| crystal | space group | functional | remark | estimated bandgap [eV] |
|---|---|---|---|---|
| La₈Mg₃O₁₈Sr₃ | Fmm2 | ML-GW (G0W0 from r2SCAN) | - | 4.95 |
| AgBa₃Ca₆O₁₈Ru₄ | P1 | ML-DFT-HSE06 | - | 1.09 |
| Li6Ni2MnSc2VTe4O16 | P222 | ML-DFT-HSE06 | - | 2.00 |
| Mg₃Ni₂Tb₂ | Cmmm | ML-DFT-HSE06 | 4f levels left out | 0.00 |
| BN₂O₃Y₃ | P6̄m2 | ML-DFT-HSE06 | - | 3.34 |
| Ba₂Br₅K | Cmcm | ML-DFT-HSE06 | - | 5.36 |
| As₈Ba₇RaTe₂₂ | P1̄ | ML-DFT-HSE06 | - | 0.87 |
| La6Ir2O | P21/c | ML-DFT-HSE06 | - | 0.00 |
| AlBi₂Cs₂Na | Pmma | ML-DFT-HSE06 | - | 0.71 |
| K4V2O5S2 | C2/m | ML-DFT-HSE06 | - | 2.93 |
| Ba₂PbS₄Sr | Imma | ML-DFT-HSE06 | - | 3.02 |
| CaMg₇O₁₆V₈ | P1̄ | ML-DFT-HSE06 | - | 2.99 |
| AlCrO₆Sn | P4₂nm | ML-DFT-HSE06 | - | 1.23 |
| H₇C₁₁BrN₅ClO₆ | Cc | ML-DFT-HSE06 | - | 2.92 |
| Y6Ge2Te3Se | C2/m | ML-DFT-HSE06 | - | 0.00 |
| AlAuBi₃O₉Rb | P2/m | ML-DFT-HSE06 | - | 1.86 |